Estimated by a model fitted to DFT

Formula & Symmetry & System & Theory & Remark & Result \\
\hline
alpha-alumina & R3̄c, rhombohedral & Ca–P complex (Ca_Al–P_Al) & estimated HSE06 & shallow levels aren't counted & transition level below conduction band (+1/-1) 2.81 eV \\
zinc-blende silicon carbide & - & As–H complex (As_C–Hᵢ) & ML-predicted HSE06 & - & binding energy (positive if they attract) (As_C(+1) + H_i(+1) → As_C–H_i(+2)) -0.39 eV \\
monoclinic HfO2 & P21/c & Ba on Hf's site next to Fe on Hf's site & ML-predicted HSE06 & - & binding energy (positive if they attract) (between neutral defects) 1.2 eV \\